| Compound | Space group | System | Method | Remark | Result |
|---|---|---|---|---|---|
| crystalline Ta3Hf on amorphous Al2O3 | - | - | ML-r2SCAN meta-GGA | a learned potential made the glass | work of separation with slabs frozen at the interface geometry 3.49 J/m^2 |
| Cs4K4CrO5(N3)3F | P1 | - | ML-r2SCAN meta-GGA | - | effective hole mass 9.1 m_e |
| BaSrTa₂O₇ | Immm, No. 71 | - | ML-r2SCAN meta-GGA | - | effective hole mass 2.48 m_e |
| interface between amorphous Nd₂Ti₂O₇ and GaN | - | - | ML-r²SCAN with hybrid band edges | a learned potential made the glass; this method failed a lab check; 4f levels left out | ΔEc (barrier for electrons) 1.24 eV |
| Li₄La₃ScGe₄Te₁₂ | P1̄, No. 2 | at a temperature of 300 K | ML-r²SCAN+rVV10 | - | kL (no isotope scattering) 0.70 W/(m K) |
| amorphous gallium aluminum phosphorus oxide (Ga₀.₆₃Al₀.₂₆P₀.₁₁O₁.₆₁) | - | - | ML-r²SCAN+rVV10 | a learned potential made the glass | modulus of elasticity 109 GPa |
| YPaS₄ | C2/m, No. 12 | - | ML-r²SCAN+rVV10 | - | incompressibility 36.3 GPa |
| β-Al₀.₅In₀.₂₅Ga₁.₂₅O₃/β-(Al₀.₂₅Ga₀.₇₅)₂O₃ interface, coherently strained to (001)-oriented β-Al₀.₂₅In₀.₂₅Ga₁.₅O₃ | - | - | an ML model of a dielectric-dependent hybrid+SOC | this method failed a lab check | conduction band offset (β-Al₀.₅Ga₁.₅O₃ relative to β-Al₀.₅In₀.₂₅Ga₁.₂₅O₃) 0.15 eV |
| Zr12Sc2AlN9 | Pm | neutral Al vacancy, Al-rich | ML-r2SCAN meta-GGA | - | ΔEf 2.28 eV |
| amorphous Se-Ge-Te (41 at.% Ge and 17 at.% Te, balance Se) | - | - | ML-r²SCAN with HSE06's shift | a learned potential made the glass; this method failed a lab check | estimated optical gap E_opt from Tauc extrapolation 0.87 eV |
| Y₆HfSb₅As₂P | C2/m, No. 12 | - | ML-r²SCAN+rVV10 | - | plasma frequency 2.28 eV |
| Bi₂O₂(SO₄) | C2/c, No. 15 | F_O, defect formation energy minimized over growth conditions | ML-r²SCAN with HSE06 band edges | further charges may be stable | midgap formation energy 0.05 eV |
| Sr3Pd7B2 | R-3m | - | ML-r2SCAN meta-GGA | - | incompressibility 101 GPa |
| gallium nitride | P6₃mc, No. 186 | C_N | ML-r²SCAN with HSE06 band edges | further charges may be stable | acceptor level (0/-) above Ev 0.89 eV |
| PtGe2 on AlGaN2(0001) | - | - | ML-r²SCAN with HSE06 band edges | this method failed a lab check | barrier height ΦBn 1.95 eV |
| SrMg(110) (Pm3̄m) contact to CaMg₂N₂(0001) (P3̄m1) | - | - | ML-r²SCAN+rVV10 with HSE06 band edges | this method failed a lab check | barrier height ΦBn 1.60 eV |
| SrZnSi | P3, No. 143 | Zn–Si antisite pair, charge: 0 | ML-r2SCAN meta-GGA | - | formation energy of a pair of neighbouring anti-site defects 0.72 eV |
| KNaPrNbO₅ | P4/nmm, No. 129 | - | ML-r2SCAN meta-GGA | without LO-TO splitting | ω_max(Γ) 824 cm-1 |
| LuBiO₄ | C2/c, No. 15 | (021) face, from the bulk band edges | ML-r2SCAN meta-GGA | - | E_vac − E_VBM 6.76 eV |
| Hf(0001)/SrMoO₄(112) stack | - | - | ML-r²SCAN+rVV10 | this method failed a lab check | ideal work of separation 2.53 J/m^2 |
| ZnGeSb₂ | I4̄2d, No. 122 | temperature: 300 | ML-r2SCAN meta-GGA | - | isotope-pure κph at T = 300 K, averaged over directions (BTE, r2SCAN) 17.3 W/(m K) |
| Gd₅Lu₃O₁₂ | I2₁2₁2₁, No. 24 | - | ML-r2SCAN meta-GGA | - | effective hole mass 5.7 m_e |
| Y10In3Te3 | P-62m | (10-12) surface | ML-r2SCAN meta-GGA | - | electron work function 3.37 eV |
| Zn₂BiPN₄ | Pmn2₁, No. 31 | (110) face | ML-r²SCAN+rVV10 | - | γ_surf 1.03 J/m^2 |
| BiCu5S4 | Pmmn | interstitial Cu | ML-r²SCAN+rVV10 with HSE06 band edges | further charges may be stable | donor level (+/0) above Ev 0.65 eV |
| ML ZrS₂ contacted by Ir(100) | - | - | ML-r²SCAN+rVV10 | - | unrelaxed interfacial cleavage energy 2.34 J/m^2 |
| Sc₅ZnIn₄ | P4/mmm, No. 123 | - | ML-r2SCAN meta-GGA | - | formation energy from the elements -0.50 eV atom⁻¹ |
| amorphous Se-La-As (26 at.% La and 24 at.% As, balance Se) | - | - | ML-r2SCAN meta-GGA | a learned potential made the glass | ε(0) 21.0 |
| CSe | P-62c | (0001) surface | ML-r²SCAN+rVV10 | - | E_vac − E_VBM 5.80 eV |
| Hf₇MgZr₁₂N₁₆ | P4/mmm, No. 123 | - | ML-r2SCAN meta-GGA | - | shear modulus G 141 GPa |
| ε-Au₃In | - | (001) face | ML-r2SCAN meta-GGA | - | electron work function 4.78 eV |
| MnCrSb₂Pt₁₀ | P4/mmm, No. 123 | - | ML-r2SCAN meta-GGA | - | formation energy from the elements -0.35 eV atom⁻¹ |